CaSnO3/LaScO3 on SrTiO3(001) was studied in an ML model of a dielectric-dependent hybrid+SOC (remark: this method failed a lab check), where its conduction band offset (LaScO$_3$ relative to CaSnO$_3$) equals 1.99 eV.
the KNbO$_3$/BaSnO$_3$ heterojunction grown on KNbO$_3$(001) was studied in an ML model of a dielectric-dependent hybrid+SOC (remark: this method failed a lab check), where its conduction band offset (BaSnO$_3$ relative to KNbO$_3$) equals 0.23 eV.
β-AlGaO3/β-Al0.75Ga1.25O3 on β-Al0.75Ga1.25O3(−201) was studied in an ML model of a dielectric-dependent hybrid+SOC (remark: this method failed a lab check), where its conduction band offset (β-Al$_{0.75}$Ga$_{1.25}$O$_3$ relative to β-AlGaO$_3$) equals -0.26 eV.
Within an ML model of a dielectric-dependent hybrid+SOC, the Sr$_x$Ca$_{1-x}$HfO$_3$ (x = 0.5)/PbSn$_x$Ti$_{1-x}$O$_3$ (x = 0.5) heterojunction grown on SrTiO$_3$(001) (remark: this method failed a lab check) is found to have a conduction band offset (PbSn$_{0.5}$Ti$_{0.5}$O$_3$ relative to Sr$_{0.5}$Ca$_{0.5}$HfO$_3$) of -2.11 eV.
Within an ML model of a dielectric-dependent hybrid+SOC, the KNbO$_3$/SrZr$_x$Hf$_{1-x}$O$_3$ (x = 0.75) heterojunction grown on SrTiO$_3$(001) (remark: this method failed a lab check) is found to have a conduction band offset (SrZr$_{0.75}$Hf$_{0.25}$O$_3$ relative to KNbO$_3$) of 2.72 eV.
Within an ML model of a dielectric-dependent hybrid+SOC, the CaSnO$_3$/Ba$_{0.5}$Pb$_{0.5}$Hf$_{0.75}$Ge$_{0.25}$O$_3$ heterojunction grown on LaInO$_3$(001) (remark: this method failed a lab check) is found to have a conduction band offset (Ba$_{0.5}$Pb$_{0.5}$Hf$_{0.75}$Ge$_{0.25}$O$_3$ relative to CaSnO$_3$) of 1.18 eV.
Within an ML model of a dielectric-dependent hybrid+SOC, the PbZr$_x$Ti$_{1-x}$O$_3$ (x = 0.75)/PbSnO$_3$ heterojunction grown on La$_{0.5}$Bi$_{0.5}$Al$_{0.25}$Sc$_{0.75}$O$_3$(001) (remark: this method failed a lab check) is found to have a conduction band offset (PbSnO$_3$ relative to PbZr$_{0.75}$Ti$_{0.25}$O$_3$) of -0.36 eV.
the AgNbO$_3$/KTaO$_3$ heterojunction grown on SrTiO$_3$(001) was studied in an ML model of a dielectric-dependent hybrid+SOC (remark: this method failed a lab check), where its conduction band offset (KTaO$_3$ relative to AgNbO$_3$) equals 0.61 eV.
Within an ML model of a dielectric-dependent hybrid+SOC, the β-Al$_{0.5}$In$_{0.25}$Ga$_{1.25}$O$_3$/β-AlGaO$_3$ heterojunction grown on β-Al$_{0.75}$In$_{0.25}$GaO$_3$(001) (remark: this method failed a lab check) is found to have a conduction band offset (β-AlGaO$_3$ relative to β-Al$_{0.5}$In$_{0.25}$Ga$_{1.25}$O$_3$) of 0.71 eV.
Within an ML model of a dielectric-dependent hybrid+SOC, SrZr0.75Hf0.25O3/Ba0.5Sr0.5Hf0.25Ti0.75O3 on BaSnO3(001) (remark: this method failed a lab check) is found to have a conduction band offset (Ba$_{0.5}$Sr$_{0.5}$Hf$_{0.25}$Ti$_{0.75}$O$_3$ relative to SrZr$_{0.75}$Hf$_{0.25}$O$_3$) of -1.90 eV.
the LaAl$_x$Sc$_{1-x}$O$_3$ (x = 0.75)/LaAlO$_3$ heterojunction grown on PbTiO$_3$(001) was studied in an ML model of a dielectric-dependent hybrid+SOC (remark: this method failed a lab check), where its conduction band offset (LaAlO$_3$ relative to LaAl$_{0.75}$Sc$_{0.25}$O$_3$) equals -0.55 eV.
the PbHfO$_3$/Ba$_x$Sr$_{1-x}$ZrO$_3$ (x = 0.5) heterojunction grown on NdScO$_3$(001) was studied in an ML model of a dielectric-dependent hybrid+SOC (remark: this method failed a lab check), where its conduction band offset (Ba$_{0.5}$Sr$_{0.5}$ZrO$_3$ relative to PbHfO$_3$) equals 0.96 eV.
Within an ML model of a dielectric-dependent hybrid+SOC, the AgTaO$_3$/BaSnO$_3$ heterojunction grown on K$_{0.5}$Ag$_{0.5}$TaO$_3$(001) (remark: this method failed a lab check) is found to have a conduction band offset (BaSnO$_3$ relative to AgTaO$_3$) of -0.66 eV.
Within an ML model of a dielectric-dependent hybrid+SOC, the SrHfO$_3$/PbZrO$_3$ heterojunction grown on SrHf$_{0.25}$Ti$_{0.75}$O$_3$(001) (remark: this method failed a lab check) is found to have a conduction band offset (PbZrO$_3$ relative to SrHfO$_3$) of -1.81 eV.
BaHf0.75Ti0.25O3/CaSnO3 on PbZr0.25Hf0.75O3(001) was studied in an ML model of a dielectric-dependent hybrid+SOC (remark: this method failed a lab check), where its conduction band offset (CaSnO$_3$ relative to BaHf$_{0.75}$Ti$_{0.25}$O$_3$) equals -0.63 eV.
Within an ML model of a dielectric-dependent hybrid+SOC, the β-Al$_x$In$_{1-x}$GaO$_3$ (x = 0.5)/β-(In$_x$Ga$_{1-x}$)$_2$O$_3$ (x = 0.125) heterojunction grown on β-Ga$_2$O$_3$(001) (remark: this method failed a lab check) is found to have a conduction band offset (β-In$_{0.25}$Ga$_{1.75}$O$_3$ relative to β-Al$_{0.5}$In$_{0.5}$GaO$_3$) of -0.12 eV.